Calculated results with some random noise added

* alpha-aluminum oxide (R-3c), La-vacancy pair (La_Al–V_Al): approximate DFT-HSE06 (remark: La_Al–v_Al can rearrange into a lower defect; v_Al can rearrange into a lower defect) binding energy (positive if they attract) (La_Al(0) + v_Al(-1) → La_Al–v_Al(-1)) 1.53 eV
* beta-gallium(III) oxide (C2/m), In-In pair (In_Ga–In_Ga): approximate DFT-HSE06 binding energy (positive if they attract) (In_Ga(0) + In_Ga(0) → In_Ga–In_Ga(0)) -0.12 eV
* zinc-blende ZnS (F-43m), Ag on Zn's site next to a vacancy of S: approximate DFT-HSE06 binding energy (positive if they attract) (between neutral defects) 2.12 eV
* B4 zinc(II) oxide, N-N pair (N_O–N_O): approximate DFT-HSE06 binding energy (positive if they attract) (Fermi level at the conduction band's bottom) -0.11 eV
* 4H-silicon carbide, Be-N pair (Be_Si–N_C): approximate DFT-HSE06 binding energy (positive if they attract) (Be_Si(-1) + N_C(+1) → Be_Si–N_C(0)) 1.08 eV
* tetragonal SrTiO3 (I4/mcm), Mg on Ti's site next to Sc on Ti's site: approximate DFT-HSE06 (remark: sensitive to the host's soft mode; the perfect host can distort, which the reference lacks) binding energy (positive if they attract) (Fermi level at the conduction band's bottom) -0.23 eV
* β-silicon nitride, Ge-P pair (Ge_Si–P_Si): approximate DFT-HSE06 binding energy (positive if they attract) (Ge_Si(0) + P_Si(+1) → Ge_Si–P_Si(+1)) 0.26 eV
* diamond cubic silicon, B-In pair (B_Si–In_Si): approximate DFT-HSE06 binding energy (positive if they attract) (Fermi level at mid-gap) -0.16 eV